According to ML-r²SCAN+rVV10 with HSE06 band edges, the NbRuSb (110)/KTbS₂ (101̄4) heterojunction (remark: 4f levels left out) has a valence offset (film less substrate) of 1.94 eV. According to ML-HSE, a CoPSe₂S(010) slab (C2/m) (from the bulk band edges) has an ionization potential of 6.23 eV.